Machine-learning estimates, not calculations

Im-3m Li(110) on F-43m ThNiSn(100) by surrogate r2SCAN+rVV10 (remark: this method failed a lab check: work of separation) -> ideal work of separation (W_sep) 1.39 J/m²
MoC(10−11) (tungsten carbide type)/Ir(111) interface by surrogate r2SCAN+rVV10 (remark: this method has passed no lab check, and failed one on pairs that react) -> separation work 4.48 J/m²